{"formula": "Lu2HgO4", "sg": "C2/m", "xc": "ML-HSE06", "refractive index": 2.04}
{"formula": "BaMn2(P2O7)2", "sg": "P-1", "xc": "ML-r2SCAN+U and HSE06", "refractive index": 1.71}
{"formula": "rhombohedral La₂(SO₄)₃", "sg": "R3̄c", "xc": "ML-HSE06", "refractive index": 1.497}
{"formula": "rhombohedral barium iron iridium oxide (Ba₂FeIrO₆)", "sg": "R3̄", "xc": "ML-r2SCAN, of the electrons alone, at long wavelengths", "refractive index": 3.30}
{"formula": "tetragonal Cs₅Ta₂Nb₃O₁₀F₁₀", "sg": "I4/m", "xc": "ML-r2SCAN, of the electrons alone, at long wavelengths", "refractive index": 1.80}
{"formula": "rhombohedral K₄TlI₃O₁₄", "sg": "R3̄m", "xc": "ML-r2SCAN", "refractive index": 1.81}
{"formula": "monoclinic KBa₂Mg₂Al₂RuO₁₀", "sg": "C2/m", "xc": "ML-r2SCAN and HSE06", "refractive index": 1.95}
{"formula": "tetragonal Fe₂Mo₂AsPO₁₂", "sg": "P4₂nm", "xc": "ML-HSE06", "refractive index": 2.24}
{"formula": "Ca3In4O9", "sg": "R32", "xc": "ML-r2SCAN0, of the electrons alone, at long wavelengths", "refractive index": 1.87}
{"formula": "rhombohedral strontium lutetium bismuth oxide (Sr₂LuBiO₆)", "sg": "R3̄", "xc": "ML-r2SCAN, of the electrons alone, at long wavelengths", "refractive index": 2.07}
{"formula": "orthorhombic K₃Y₆Ag₅Se₁₃S₄", "sg": "Ama2", "xc": "ML-HSE06", "refractive index": 2.60}
{"formula": "tetragonal lithium beryllium arsenide (LiBeAs)", "sg": "P4/nmm", "xc": "ML-r2SCAN", "refractive index": 2.90}
{"formula": "K2PrI5", "sg": "Pnma", "xc": "ML-HSE06", "refractive index": 1.94}
{"formula": "rhombohedral Ca₃Cr(FeO₃)₃", "sg": "R3̄", "xc": "ML-r2SCAN+U and HSE06", "refractive index": 2.12}
{"formula": "orthorhombic Ba₁₂VSe₁₁O₃", "sg": "Cmmm", "xc": "ML-HSE06", "refractive index": 2.16}
{"formula": "tetragonal In₂Te₂S", "sg": "I4₁md", "xc": "ML-HSE06", "refractive index": 2.38}